At the ML-r2SCAN level, LaNi5Si3 (space group Cmcm) shows an absorptive part of the interband relative permittivity at 0.75 eV of 47.7.
According to ML-r2SCAN, IrPdPt2Zn2 (space group P-6m2) has a C44 of 51.6 GPa.
According to ML-r²SCAN+rVV10, C13H13OP (space group Pc) has an electron DOS mass m_de of 4.6 m_e.
At the ML-r²SCAN+rVV10 level, NbAu2(11-20) [P6/mmm] grown on CuSbS2(001) [Pnma] shows a shortest nearest-neighbour distance across the interface of 2.38 angstrom.
According to ML-r²SCAN+rVV10, Sc(0001)/cubic perovskite-type KTaO3(110) has an interlayer distance at the interface of 1.05 angstrom.
At the ML-r2SCAN level, Co3Ge2MnTi (space group R3m) shows a transverse wave speed c_T of 3.39 km s⁻¹.
According to ML-r2SCAN, F14Fe3KRbZn3 (space group P21/c) has an E(VB) − E(VB−1) in the spin channel of the valence-band maximum of 0.004 eV.
At the ML-r2SCAN level, CuAs2S6 (space group C2/c) shows a transverse wave speed c_T of 1.88 km s⁻¹.
According to ML-r2SCAN, Tm2Mn3Cu9As7 (space group P4/nmm) has a 700–1350 nm absorption cross section per volume of a sphere in water in the small-particle limit of 3.49 μm²/μm³.
According to ML-r2SCAN, Lu5Pd4Si6 (space group Immm) has a predicted E_g (with SOC) of 0.00 eV.
At the ML-r2SCAN level, AlCr3Rh4 (space group I4/mmm) shows a maximum integrated spin magnetization within an atomic sphere of 2.91 μ_B.
According to ML-r²SCAN with HSE06's shift, glassy SiO2/Li2O-doped ZrO2 (15.1 mol% SiO2 and 8.1 mol% Li2O) (remark: a learned potential made the glass; this method failed a lab check) has a n(633 nm) of 2.049.
According to ML-r²SCAN shifted to the HSE06 gap, CeY2SbO7 (space group Cmcm) has a birefringence at a wavelength of 589 nm of 0.029.
According to ML-r2SCAN, a neutral oxygen vacancy in Ge2K3O7Y (space group P63/mcm) has a change in total supercell magnetisation on introducing a vacancy of 0.004 μ_B.
At the ML-r²SCAN+rVV10 level, As2BiSb3Zr5 (space group P2/m) shows an E_coh per atom of 5.14 eV per atom.
According to ML-HSE06, Fr(CH3)2CH2 (space group C2221) has a predicted E_g (with SOC) of 4.95 eV.